Machine-learning estimates for possibly hypothetical materials:

AlB2-type yttrium disilicide (10-11)/yttrium orthovanadate (110) interface; ML-r²SCAN+rVV10 with HSE06 band edges (remark: this method failed a lab check); n-type barrier height: 0.3 eV
CaCu3O3S3Th2 in P4/nmm, tetragonal; ML-HSE06; estimated band-gap energy: 2.1 eV
CaMg2Pd17Si in R3, rhombohedral; ML-r²SCAN; intraband plasma frequency: 3.2 eV
amorphous 44.9Ta2O5·37.7HfO2·17.4ZrO2; ML-r²SCAN (remark: a learned potential made the glass); low-frequency dielectric constant: 19
interface between YPt2 and InAlAs2(001); ML-r²SCAN; interfacial energy σ: 0.4 J/m²
CsF5FeRb in Pca21, orthorhombic; ML-r²SCAN+U (remark: without LO-TO splitting); highest optical phonon frequency at Γ: 559 cm-1
N8Rh3Zn2 in C2/m, monoclinic; ML-r²SCAN+U; intraband plasma frequency: 2.0 eV
La2Li3N6PTh in P21, monoclinic; ML-r²SCAN; E_form: -1.3 eV atom⁻¹